Estimates for ideal, clean interfaces

At the ML-predicted r2SCAN+rVV10 level, fcc Pb(100) on a rhombohedral RbHoS₂(0001) substrate (remark: this method failed a lab check: work of separation) shows a work of separation of 0.22 J/m2.
According to ML-predicted r2SCAN+rVV10, P63/mmc Sr(0001) on P21/c MoO2(010) has a work of separation of 2.38 J/m2.
According to ML-predicted r2SCAN+rVV10, hexagonal AlN(112̄0) on a CsCl-type TlCl(110) substrate has a work of separation of 0.64 J/m2.
According to ML-predicted r2SCAN+rVV10, tetragonal Zr₃Te(100) on a tetragonal ZnSiAs₂(100) substrate (remark: this method failed a lab check: work of separation) has a work of separation of 2.54 J/m2.
According to ML-predicted r2SCAN+rVV10, P21 HfZrO4(001) [ferroelectric hafnia (100)] on P21/m HfSe3(001) has a work of separation of 0.45 J/m2.
At the ML-predicted r2SCAN+rVV10 level, Pnma Pt2Ge3(100) on R3m GeTe(11-20) (remark: this method failed a lab check: work of separation) shows a work of separation of 1.51 J/m2.
According to ML-predicted r2SCAN+rVV10, L21 Co₂FeAl(110) on a chalcopyrite CaGeN₂(001) substrate (remark: this method failed a lab check: work of separation) has a work of separation of 2.6 J/m2.
At the ML-predicted r2SCAN+rVV10 level, trigonal PtSe₂(0001) on a hexagonal SrAg₅(0001) substrate shows a work of separation of 1.12 J/m2.
According to ML-predicted r2SCAN+rVV10, A15 Cr₃Si(100) on a hexagonal Nb₂AlC(0001) substrate has a work of separation of 5.12 J/m2.
According to ML-predicted r2SCAN+rVV10, F-43m BAs(100) on I-42m Zr3GeO8(001) has a work of separation of 2.01 J/m2.
According to ML-predicted r2SCAN+rVV10, L12 Ni₃Si(111) on a rhombohedral GaF₃(0001) substrate (remark: this method failed a lab check: work of separation) has a work of separation of 1.39 J/m2.
According to ML-predicted r2SCAN+rVV10, fcc Ag(100) on an orthorhombic Rb₂Se₃(010) substrate (remark: this method failed a lab check: work of separation) has a work of separation of 0.52 J/m2.
At the ML-predicted r2SCAN+rVV10 level, Ti(0001) on a corundum-type Al₂O₃(011̄2) substrate (remark: this method failed a lab check: a work of adhesion's change between two substrates) shows a work of separation of 2.55 J/m2.
At the ML-predicted r2SCAN+rVV10 level, cubic SrTl(111) on a hexagonal Pt₂Ge(112̄1) substrate shows a work of separation of 2.15 J/m2.
According to ML-predicted r2SCAN+rVV10, cubic YIr₂(111) on an orthorhombic Ca₂Ge(001) substrate (remark: this method failed a lab check: work of separation) has a work of separation of 2.29 J/m2.
At the ML-predicted r2SCAN+rVV10 level, Pnma GeS(100) on P-3m1 Tm2O2S(0001) shows a work of separation of 0.56 J/m2.
According to ML-predicted r2SCAN+rVV10, fcc Co(111) on a c-BN(111)B substrate (remark: this method failed a lab check: work of separation) has a work of separation of 3.13 J/m2.
At the ML-predicted r2SCAN+rVV10 level, cubic V₃Sb(110) on a rock-salt HoAs(100) substrate shows a work of separation of 2.71 J/m2.
According to ML-predicted r2SCAN+rVV10, tetragonal BaNb₇O₉(001) on a cubic CdTe(100) substrate (remark: this method failed a lab check: work of separation) has a work of separation of 0.79 J/m2.
At the ML-predicted r2SCAN+rVV10 level, Im-3m Fe(110) on Pm-3m YbHg(111) shows a work of separation of 2.41 J/m2.
According to ML-predicted r2SCAN+rVV10, tetragonal Co₂B(211) on a β-Ta₂N(101̄0) substrate has a work of separation of 4.23 J/m2.
At the ML-predicted r2SCAN+rVV10 level, tetragonal TaO₂(110) on a cubic Cs₂PtCl₆(100) substrate (remark: this method failed a lab check: work of separation) shows a work of separation of 0.78 J/m2.
According to ML-predicted r2SCAN+rVV10, loellingite FeAs₂(010) on a rock-salt MgO(100) substrate has a work of separation of 0.47 J/m2.
According to ML-predicted r2SCAN+rVV10, trigonal SrZn₂P₂(0001) on a rhombohedral Th₃N₄(0001) substrate has a work of separation of 1.88 J/m2.